# Machine-learning estimates for real and hypothetical materials

compound & functional & remark & eWF [eV] \\
\hline
a-ZrO$_{2}$/Y$_{3}$Si interface & ML-r²SCAN & a learned potential made the glass; this method failed a lab check & 3.55 \\
a-SiO$_{2}$/crystalline Ti$_{3}$Ru interface & ML-r²SCAN & a learned potential made the glass; this method failed a lab check & 3.81 \\
a-ZrO$_{2}$/crystalline NiRu interface & ML-r²SCAN & a learned potential made the glass; this method failed a lab check & 4.53 \\
crystalline Co3Ir on amorphous HfO2 & ML-r²SCAN & a learned potential made the glass; this method failed a lab check & 4.67 \\
a-ZrO$_{2}$/Mo$_{3}$Hf interface, interfacial oxygen 4.5 nm⁻² & ML-r²SCAN & a learned potential made the glass; this method failed a lab check & 3.95 \\
a-HfSiO$_{4}$/Ta$_{3}$Fe interface, interfacial oxygen 7 nm⁻² & ML-r²SCAN & a learned potential made the glass; this method failed a lab check & 4.38 \\
a-Al$_{2}$O$_{3}$/crystalline AlTc interface & ML-r²SCAN & a learned potential made the glass; this method failed a lab check & 4.31 \\
a-HfO$_{2}$/Zr$_{3}$W interface & ML-r²SCAN & a learned potential made the glass; this method failed a lab check & 3.51 \\
a-SiO$_{2}$/ReRu interface & ML-r²SCAN & a learned potential made the glass; this method failed a lab check & 4.30 \\
a-ZrO$_{2}$/W$_{3}$Ga interface & ML-r²SCAN & a learned potential made the glass; this method failed a lab check & 4.10 \\
crystalline Ti3PdC4 on amorphous ZrO2 with 4.5 O/nm² between them & ML-r²SCAN & a learned potential made the glass; this method failed a lab check & 3.75 \\
a-HfSiO$_{4}$/crystalline NbN interface, interfacial oxygen 7 nm⁻² & ML-r²SCAN & a learned potential made the glass; this method failed a lab check & 5.69 \\
a-SiO$_{2}$/Al$_{3}$W interface & ML-r²SCAN & a learned potential made the glass; this method failed a lab check & 4.00 \\
a-HfSiO$_{4}$/IrPt interface & ML-r²SCAN & a learned potential made the glass; this method failed a lab check & 5.38 \\
a-ZrO$_{2}$/Zr$_{3}$Pt interface & ML-r²SCAN & a learned potential made the glass; this method failed a lab check & 3.68 \\
a-HfO$_{2}$/largely disordered Ni$_{3}$Nb interface & ML-r²SCAN & a learned potential made the glass; this method failed a lab check & 4.11 \\
a-ZrO$_{2}$/crystalline Ta$_{3}$YN$_{4}$ interface, interfacial oxygen 2 nm⁻² & ML-r²SCAN & a learned potential made the glass; this method failed a lab check & 3.69 \\
a-HfO$_{2}$/Mg$_{3}$Y interface & ML-r²SCAN & a learned potential made the glass; this method failed a lab check & 3.26 \\
a-Al$_{2}$O$_{3}$/largely disordered PdY interface, interfacial oxygen 4.5 nm⁻² & ML-r²SCAN & a learned potential made the glass; this method failed a lab check & 3.42 \\
a-ZrO$_{2}$/largely disordered IrLu interface & ML-r²SCAN & a learned potential made the glass; this method failed a lab check & 3.59 \\
a-SiO$_{2}$/HfPt interface & ML-r²SCAN & a learned potential made the glass; this method failed a lab check & 3.87 \\
a-SiO$_{2}$/crystalline TiWN$_{2}$ interface & ML-r²SCAN & a learned potential made the glass; this method failed a lab check & 3.58 \\
Ta3Al on amorphous Al2O3 & ML-r²SCAN & a learned potential made the glass; this method failed a lab check & 3.80 \\
a-Al$_{2}$O$_{3}$/crystalline MoPd interface & ML-r²SCAN & a learned potential made the glass; this method failed a lab check & 4.63 \\
a-HfO$_{2}$/crystalline Mo$_{3}$AlN$_{4}$ interface, interfacial oxygen 4.5 nm⁻² & ML-r²SCAN & a learned potential made the glass; this method failed a lab check & 4.81 \\
a-HfSiO$_{4}$/Au$_{3}$Sn interface & ML-r²SCAN & a learned potential made the glass; this method failed a lab check & 4.68 \\
Sr3Ta on amorphous SiO2 & ML-r²SCAN & a learned potential made the glass; this method failed a lab check & 2.88 \\
a-Al$_{2}$O$_{3}$/crystalline HfPd interface, interfacial oxygen 7 nm⁻² & ML-r²SCAN & a learned potential made the glass; this method failed a lab check & 4.03 \\
crystalline AlZr on amorphous ZrO2 & ML-r²SCAN & a learned potential made the glass; this method failed a lab check & 3.66 \\
a-Al$_{2}$O$_{3}$/Ca$_{3}$Sn interface & ML-r²SCAN & a learned potential made the glass; this method failed a lab check & 3.21 \\
a-Al$_{2}$O$_{3}$/TiSi interface & ML-r²SCAN & a learned potential made the glass; this method failed a lab check & 3.86 \\
Zr3Ru on amorphous SiO2 & ML-r²SCAN & a learned potential made the glass; this method failed a lab check & 3.60 \\